Estimates for ideal, clean interfaces

Task: estimate the ML-r²SCAN+rVV10 result for LaFeO3 (100) [Pnma] covered by WC (10-10) [P-6m2] (remark: this method failed a lab check: work of separation).
Answer: work of separation W_sep 1.35 J/m^2

Task: estimate the ML-r²SCAN+rVV10 result for I4/mmm Pt2Si(101) on I41/amd TiO2(101) (remark: this method failed a lab check: work of separation).
Answer: work of separation W_sep 0.66 J/m^2

Q: What does ML-r²SCAN+rVV10 give for Pnma Sb2Se3(100) on P4mm BaTiO3(110)?
A: The work of separation W_sep is 0.53 J/m^2.

Task: estimate the ML-r²SCAN+rVV10 result for Fm-3m TaN(100) on P63/mmc NiSb(10-11).
Answer: work of separation W_sep 2.4 J/m^2

Q: What does ML-r²SCAN+rVV10 give for R-3c Ni3C(10-14) on Fm-3m Ar(110) (remark: this method failed a lab check: work of separation)?
A: The work of separation W_sep is 0.21 J/m^2.

Task: estimate the ML-r²SCAN+rVV10 result for YMg (110) [Pm-3m] covered by Nb3S4 (10-10) [P63/m].
Answer: work of separation W_sep 2.25 J/m^2

Q: What does ML-r²SCAN+rVV10 give for MoO3 (100) [Pnma] covered by TbHg (110) [Pm-3m] (remark: this method failed a lab check: work of separation)?
A: The work of separation W_sep is 3.2 J/m^2.

Q: What does ML-r²SCAN+rVV10 give for Rb2S (111) [Fm-3m] covered by Nb2O5 (100) [C2/c]?
A: The work of separation W_sep is 0.37 J/m^2.